Calculated results with some random noise added

Substitutional Si on the Sc site in the first coordination shell of Si on the Sc sublattice in cubic Sc2O3 was studied in approximate HSE06 (remark: some electrons of Si_Sc–Si_Sc(-4) may be the host's own), where its transition level above valence band (-2/-4) equals 5.68 eV.

Within approximate HSE06, the Zn-on-Al substitution paired with a single C atom replacing O at nearest-neighbour distance in alpha-Al2O3 (space group R-3c) is found to have a transition level above valence band (+2/+1) of 3.23 eV.

Ti on In's site next to interstitial O in bixbyite In2O3 (space group Ia-3) was studied in approximate HSE06, where its transition level above valence band (+2/+1) equals 0.86 eV.

Ge substituting for Zr as a nearest neighbour of the Ga-on-Zr substitution in monoclinic ZrO2 was studied in approximate HSE06, where its thermodynamic charge transition level (0/-1) from the valence band equals 0.61 eV.